formula  functional  remark  predicted E$_{Tauc}$ [eV]
amorphous Ge35Te47Se18  ML-r2SCAN with HSE06's shift  a learned potential made the glass; this method failed a lab check  0.63
amorphous Hf43Al36Zr21 oxynitride with 17% N  ML-r2SCAN with HSE06's shift  a learned potential made the glass; this method failed a lab check  4.10
amorphous Zr71Al12Si9Hf8 oxynitride with 13% N  ML-r2SCAN with HSE06's shift  a learned potential made the glass; this method failed a lab check  4.09
a-Si$_{13.7}$Nb$_{7.3}$Ta$_{6.1}$La$_{4.8}$O$_{68.1}$  ML-r2SCAN with HSE06's shift  a learned potential made the glass; this method failed a lab check  4.66